Approximate values: calculated results with some random noise added.

The shift in the Schottky barrier for electrons for the Sb-doped a-Ti<sub>0.50</sub>Si<sub>0.50</sub>/Si contact (wide sample 9, dopant on Si site 2 in plane 1, coordination: 1 Ti + 4 Si), according to approximate HSE06 (Ansatz, unrelaxed, spin orbit: False), is about -0.11 eV.
[approximate r2SCAN (VASP, relaxed, k points: 4, spin orbit: False)] The shift in the Schottky barrier for electrons for the As-for-Si substitution at plane 4, site 1 (4-fold coordinated by Si) in a-Pt<sub>0.50</sub>Si<sub>0.50</sub>-on-Si contact sample 3 is about -0.88 eV.
For the shift in the Schottky barrier for electrons of Sb substituting for Si in atomic layer 1 of the interface between amorphous Co<sub>0.50</sub>Si<sub>0.50</sub> and Si (site 3, coordinated by 4 Co and 2 Si, sample 2), approximate HSE06 (Ansatz, unrelaxed, k points: 2, spin orbit: False) yields about -0.13 eV.
The shift in the Schottky barrier for electrons for substitutional P on Ge site 3 of plane 2, with 2 Ge and 2 Si nearest neighbors, in wide sample 1 of an amorphous Ti<sub>0.50</sub>(Si,Ge)0.50 contact to Si<sub>0.5</sub>Ge<sub>0.5</sub>, according to approximate r2SCAN (VASP, relaxed), is 0.03 eV.
This section concerns the As-on-Ge defect in atomic layer 5 (site 3, next to 3 Ge and 1 Si atoms) of the Si<sub>0.5</sub>Ge<sub>0.5</sub>/amorphous Ti<sub>0.50</sub>(Si,Ge)0.50 junction, sample 9, whose shift in the Schottky barrier for electrons in approximate r2SCAN (Ansatz, on VASP's structure, k points: 4) is -0.6 eV.
Evaluating the shift in the Schottky barrier for electrons for B in a void of the film (site 2, with 3 Hf and 5 Si as neighbours) at a contact of amorphous Hf0.50Si0.50 on Si, sample 3 with approximate HSE06 (VASP, unrelaxed, k points: 2, spin orbit: False) gives about 0.10 eV.
Going by approximate r2SCAN (VASP, relaxed, spin orbit: False), the shift in the Schottky barrier for electrons for the In-for-Si substitution at plane 3, site 4 (4-fold coordinated by Si) in a-Ti<sub>0.62</sub>Si<sub>0.38</sub>-on-Si contact sample 1 should be 0.20 eV.
With approximate r2SCAN (Ansatz, on VASP's structure), the shift in the Schottky barrier for electrons for the Sn-for-Si substitution at plane 2, site 1 (4-fold coordinated by Si) in a-Mo<sub>0.33</sub>Si<sub>0.67</sub>-on-Si contact sample 2 is about -0.09 eV.
As for In for Si in plane 1 (site 2, with 2 Ti and 2 Si as neighbours) at a contact of amorphous Ti0.50Si0.50 on Si, sample 10, the shift in the Schottky barrier for electrons with approximate r2SCAN (VASP, relaxed) comes out at about 0.0 eV.
With the approximate HSE06+SOC functional, the shift in the Schottky barrier for electrons for In substituting for Ge in plane 1 at the interface of amorphous Ti<sub>0.50</sub>(Si,Ge)0.50 on Si<sub>0.5</sub>Ge<sub>0.5</sub> (site 2, with 2 Ti, 2 Ge and 2 Si neighbors, sample 4) works out to about 0.11 eV.
